Task: estimate the ML-r2SCAN+rVV10 with HSE06 band edges result for AuZn (110)/hexagonal GaN (0001)A (remark: this method failed a lab check).
Answer: electron barrier 1.11 eV